# Machine-learning estimates for real and hypothetical materials (not calculations)

| crystal | functional | areal energy density of the interface [J/m²] |
|---|---|---|
| Sc5Sn3/InAlAs2(001) interface | ML-r²SCAN | -0.6 |
| Hf3Si2/AlGaSb2(110) interface | ML-r²SCAN | 1.0 |
| Ni3Sn4/BeTe(001) interface | ML-r²SCAN | 0.9 |
| BaSi/α-Ga2O3(0001) interface | ML-r²SCAN | -3.2 |
| Au3Zn on diamond(001) | ML-r²SCAN | 4.4 |
| Er3Si5/AlGaAs2(110) interface | ML-r²SCAN | 0.0 |
| MoAl5/BeTe(110) interface | ML-r²SCAN | 1.2 |
| WIr on GaP(110) | ML-r²SCAN | 1.1 |
| LaSn3/InP(001) interface | ML-r²SCAN | 0.0 |
| Rh2P/GaP(001) interface | ML-r²SCAN | 1.0 |
| VRh3/AlGaN2(0001) interface | ML-r²SCAN | 1.6 |
| Ta/Cd2SeTe(001) interface | ML-r²SCAN | 0.4 |